Rough figures, taken from calculations and perturbed at random

approximate HSE06 gives a defect pair of a Sc-for-Hf substitution and a Mg-for-Hf substitution in monoclinic hafnium dioxide an Ec − ε(1−/3−) of 3.97 eV.